Estimated by a model fitted to DFT

compound & method & remark & work of separation [J/m²] \\
\hline
Sr (111) coating on α-cristobalite-type SiO$_{2}$ (101) & estimated r²SCAN+rVV10 & this method failed a lab check: a work of adhesion's change between two substrates & 0.33 \\
α2-Ti$_{3}$Al (0001) grown on fcc Cu (110) & estimated r²SCAN+rVV10 & - & 3.84 \\
CrB-type NiB (010) grown on hexagonal ZrB$_{2}$ (10$\bar{1}$1) & estimated r²SCAN+rVV10 & - & 3.27 \\
P-3m1 CaMg2As2(0001) on P4/nmm BaHCl(001) & estimated r²SCAN+rVV10 & - & 0.29 \\
WC-type MoP (0001) grown on tetragonal AlInP$_{2}$ (001) [zincblende (100)] & estimated r²SCAN+rVV10 & this method failed a lab check: work of separation & 3.4 \\
I4/mmm HfH2(101) on Pmc21 AlInN2(010) [wurtzite (10-10)] & estimated r²SCAN+rVV10 & this method failed a lab check: work of separation & 2.73 \\
R-3m RbDyS2(0001) on I-42d AgInS2(101) & estimated r²SCAN+rVV10 & - & 0.34 \\
Fd-3m LuRh2(110) on P-3m1 Sb2Te(0001) & estimated r²SCAN+rVV10 & - & 2.45 \\
tetragonal BaNb$_{4}$O$_{6}$ (001) grown on orthorhombic Pb$_{2}$OClF (010) & estimated r²SCAN+rVV10 & this method failed a lab check: work of separation & 0.61 \\
tetragonal BaWO$_{4}$ (001) grown on cubic MgAl$_{2}$O$_{4}$ (100) & estimated r²SCAN+rVV10 & - & 1.94 \\
stannite Cu$_{2}$CdSnTe$_{4}$ (001) grown on TiO$_{2}$ (110) (P4$_{2}$/mnm) & estimated r²SCAN+rVV10 & - & 0.38 \\
cubic YPt$_{3}$ (110) grown on cubic MgAl$_{2}$O$_{4}$ (100) & estimated r²SCAN+rVV10 & this method failed a lab check: work of separation & 2.3 \\
rhombohedral Ca$_{2}$AsI (10$\bar{1}$4) grown on tetragonal PdS (001) & estimated r²SCAN+rVV10 & - & 1.23 \\
cubic PbSe (110) grown on rhombohedral KLaS$_{2}$ (10$\bar{1}$4) & estimated r²SCAN+rVV10 & - & 0.53 \\
orthorhombic FeP$_{2}$ (001) grown on orthorhombic CaSc$_{2}$O$_{4}$ (100) & estimated r²SCAN+rVV10 & - & 0.87 \\
C15 YNi$_{2}$ (100) grown on cubic LiZn (111) & estimated r²SCAN+rVV10 & - & 2.08 \\
tetragonal TiAl (110) grown on orthorhombic K$_{2}$PtS$_{2}$ (011) & estimated r²SCAN+rVV10 & this method failed a lab check: work of separation & 0.7 \\
P63/mmc Ti2InN(0001) on Fm-3m Rh(110) & estimated r²SCAN+rVV10 & - & 6.05 \\
tetragonal Zr$_{9}$S$_{2}$ (001) grown on C15 ScNi$_{2}$ (100) & estimated r²SCAN+rVV10 & - & 3.71 \\
fluorite-type PtIn$_{2}$ (111) grown on orthorhombic Sb$_{2}$Se$_{3}$ (100) & estimated r²SCAN+rVV10 & this method failed a lab check: work of separation & 0.5 \\
CsCl-type NdCd (100) grown on brownmillerite Ba$_{2}$In$_{2}$O$_{5}$ (100) & estimated r²SCAN+rVV10 & this method failed a lab check: work of separation & 4.29 \\
tetragonal MoO$_{2}$ (100) grown on tetragonal Bi$_{2}$OS$_{2}$ (001) & estimated r²SCAN+rVV10 & this method failed a lab check: work of separation & 0.39 \\
hexagonal AuSn (10$\bar{1}$1) grown on fluorite ThO$_{2}$ (110) & estimated r²SCAN+rVV10 & this method failed a lab check: work of separation & 0.89 \\
R32 Ni3S2(10-11) on Pm-3m Pd3Sn(110) & estimated r²SCAN+rVV10 & - & 2.09 \\
Fm-3m NiSi2(110) on Pnma CaTiO3(010) & estimated r²SCAN+rVV10 & this method failed a lab check: work of separation & 0.97 \\
orthorhombic Ni$_{2}$Ge (001) grown on trigonal AlPO$_{4}$ (10$\bar{1}$0) & estimated r²SCAN+rVV10 & this method failed a lab check: work of separation & 0.77 \\
monoclinic Nb$_{2}$Se$_{3}$ (10$\bar{1}$) grown on cubic LaH$_{2}$ (111) & estimated r²SCAN+rVV10 & - & 1.48 \\
hexagonal Ti (0001) grown on orthorhombic CaCl$_{2}$ (110) & estimated r²SCAN+rVV10 & this method failed a lab check: work of separation & 0.84 \\
Pm-3m LaCd(110) on I-42d CuGaSe2(110) & estimated r²SCAN+rVV10 & this method failed a lab check: work of separation & 1.78 \\
tetragonal BaZrN$_{2}$ (001) grown on cubic RbMnF$_{3}$ (100) & estimated r²SCAN+rVV10 & - & 2.08 \\
cubic YPt$_{3}$ (100) grown on cubic Ag$_{2}$O (100) & estimated r²SCAN+rVV10 & this method failed a lab check: work of separation & 3.19 \\
trigonal Ta$_{2}$C (0001) grown on hexagonal Zr$_{5}$Ge$_{3}$ (0001) & estimated r²SCAN+rVV10 & - & 4.2 \\